ML estimates for known or invented materials (not first-principles results):

compound & functional & remark & work of separation [J/m²] \\
\hline
interface between W (110) and CuAlO$_2$ (01$\bar{1}$2) (delafossite structure) & ML-r2SCAN+rVV10 & this method failed a lab check & 2.05 \\
interface between Nb (110) and Co-ended CoSi (111) (FeSi structure) & ML-r2SCAN+rVV10 & this method failed a lab check & 4.41 \\
interface between Co (0001) and MoSi$_2$ (001) (molybdenum disilicide structure) & ML-r2SCAN+rVV10 & this method failed a lab check & 4.12 \\
interface between RuAl (110) and V-ended SrVO$_3$ (001) (cubic perovskite structure) & ML-r2SCAN+rVV10 & this method failed a lab check & 2.18 \\
interface between Mg (0001) and TaSi$_2$ (0001) (C40 structure) & ML-r2SCAN+rVV10 & this method failed a lab check & 2.20 \\
Au(111) on ScPO4(100) (zircon structure) & ML-r2SCAN+rVV10 & this method failed a lab check & 0.50 \\
Sn(100) on B2O3(01−11) (trigonal boria structure) & ML-r2SCAN+rVV10 & this method failed a lab check & 0.23 \\
Ir(111) on Li2O(111) (antifluorite structure) & ML-r2SCAN+rVV10 & this method failed a lab check & 0.75 \\
interface between Rh (111) and Sr-ended SrVO$_3$ (001) (cubic perovskite structure) & ML-r2SCAN+rVV10 & this method failed a lab check & 1.29 \\
In(101) on LaGaO3(120) (orthorhombic perovskite structure) & ML-r2SCAN+rVV10 & this method failed a lab check & 0.70 \\
Pb(111) on PdCoO2(01−12) (delafossite structure) & ML-r2SCAN+rVV10 & this method failed a lab check & 1.26 \\
Pd(001) on GaN(10−10) (wurtzite structure) & ML-r2SCAN+rVV10 & this method failed a lab check & 2.45 \\
interface between NiAl (110) and CaMoO$_4$ (001) (scheelite structure) & ML-r2SCAN+rVV10 & this method failed a lab check & 0.63 \\
interface between Mo (110) and Ti$_2$N (101) (anti-rutile structure) & ML-r2SCAN+rVV10 & this method failed a lab check & 3.72 \\
interface between Zn (0001) and V-ended SrVO$_3$ (001) (cubic perovskite structure) & ML-r2SCAN+rVV10 & this method failed a lab check & 0.76 \\
interface between AgMg (110) and ZrO$_2$ (210) (polar orthorhombic hafnia structure) & ML-r2SCAN+rVV10 & this method failed a lab check & 1.28 \\
interface between Pt$_3$Sn (111) and Si$_3$N$_4$ (10$\bar{1}$0) (β-silicon nitride structure) & ML-r2SCAN+rVV10 & this method failed a lab check & 2.35 \\
RuAl(110) on N-ended MoN(11−20) (δ-MoN structure) & ML-r2SCAN+rVV10 & this method failed a lab check & 2.68 \\
interface between Cd (0001) and Li$_3$PO$_4$ (010) (lithiophosphate structure) & ML-r2SCAN+rVV10 & this method failed a lab check & 0.39 \\
Ni(111) on MoSi-ended Mo3Si(001) (A15 structure) & ML-r2SCAN+rVV10 & this method failed a lab check & 4.28 \\
interface between Pt (001) and PbF$_2$ (111) (fluorite structure) & ML-r2SCAN+rVV10 & this method failed a lab check & 0.84 \\
Cd(0001) on Pd-ended PdCoO2(0001) (delafossite structure) & ML-r2SCAN+rVV10 & this method failed a lab check & 3.27 \\
interface between Cd (0001) and LaB$_6$ (111) (calcium hexaboride structure) & ML-r2SCAN+rVV10 & this method failed a lab check & 0.88 \\
interface between CuZn (110) and C-ended W$_2$C (110) (ζ-Fe2N structure) & ML-r2SCAN+rVV10 & this method failed a lab check & 2.49 \\
Ni(111) on Mo-ended MoB2(0001) (rhombohedral MoB2 structure) & ML-r2SCAN+rVV10 & this method failed a lab check & 5.13 \\
Ni(111) on PbWO4(101) (scheelite structure) & ML-r2SCAN+rVV10 & this method failed a lab check & 0.81 \\
interface between Sb (0001) and Y$_2$SiO$_5$ (001) (X2 oxyorthosilicate structure) & ML-r2SCAN+rVV10 & this method failed a lab check & 0.41 \\
interface between Sb (0001) and Al-ended Ti$_3$AlC$_2$ (0001) (312 MAX structure) & ML-r2SCAN+rVV10 & this method failed a lab check & 0.84 \\
interface between Ce (001) and VN (001) (rock salt structure) & ML-r2SCAN+rVV10 & this method failed a lab check & 2.36 \\
interface between Cd (0001) and O-ended PtCoO$_2$ (0001) (delafossite structure) & ML-r2SCAN+rVV10 & this method failed a lab check & 2.22 \\
interface between Sb (0001) and TiO$_2$ (110) (rutile structure) & ML-r2SCAN+rVV10 & this method failed a lab check & 0.45 \\
Ni(001) on RhSi(001) (FeSi structure) & ML-r2SCAN+rVV10 & this method failed a lab check & 4.02 \\